Task: estimate the ML-r2SCAN meta-GGA result for Sr6Nb6GeO23 [Fd-3m].
Answer: r2SCAN electronic dielectric constant 4.95

Q: What does ML-r2SCAN meta-GGA give for Rb2Y3BO4N2 [R-3m]?
A: The r2SCAN electronic dielectric constant is 3.73.

Task: estimate the ML-r2SCAN and HSE06 result for NaCa3IO6 [R-3c].
Answer: high-frequency dielectric constant 3.38

Q: What does ML-r2SCAN meta-GGA give for Mg2Sn2Te3O12 [Ibam]?
A: The r2SCAN electronic dielectric constant is 4.00.

Task: estimate the ML-HSE06 hybrid DFT result for CaTe3Se8 [P42/m].
Answer: high-frequency dielectric constant 11.1

Q: What does ML-HSE06 hybrid DFT give for Li5Ag3Ti4Te12 [C2/m]?
A: The high-frequency dielectric constant is 13.6.

Task: estimate the ML-r2SCAN and r2SCAN+rVV10 result for CaAl2I8 [I41/acd].
Answer: high-frequency dielectric constant 3.58

Q: What does ML-HSE06 hybrid DFT give for Ca3Cu2Zn2P4 [P-3m1]?
A: The high-frequency dielectric constant is 9.4.

Q: What does ML-HSE06 hybrid DFT give for GdYO3 [Pnma]?
A: The high-frequency dielectric constant is 3.93.

Task: estimate the ML-r2SCAN meta-GGA result for CuHfGe2O7 [Fmmm].
Answer: high-frequency dielectric constant 3.95

Task: estimate the ML-r2SCAN meta-GGA result for BaBi2Te4 [Cccm].
Answer: high-frequency dielectric constant 14.8

Task: estimate the ML-r2SCANh result for KTlS2 [Pna21].
Answer: high-frequency dielectric constant 4.63

Q: What does ML-r2SCAN meta-GGA give for cubic sodium thioantimonate?
A: The r2SCAN electronic dielectric constant is 4.41.

Task: estimate the ML-HSE06+D3 result for Mg4Be4SeS7 [Pca21].
Answer: high-frequency dielectric constant 4.31

Task: estimate the ML-r2SCAN meta-GGA result for Zn20Al19Sb3As20S18 [Cm].
Answer: r2SCAN electronic dielectric constant 7.73

Q: What does ML-HSE06, on the structure from r2SCAN+rVV10 give for Rb2InTe2 [P21/c]?
A: The optical dielectric constant ε∞ calculated with HSE06 is 5.03.